A fitted model's guesses for real and hypothetical materials (not calculations)

According to ML-DFT (r2SCAN), orthorhombic Pt₃Bi₂Sb (space group Cmcm) has a plasma frequency of 5.58 eV.

According to ML-DFT (r2SCAN), Mn2Fe18Si2B4P (space group Immm) has a plasma frequency of 2.69 eV.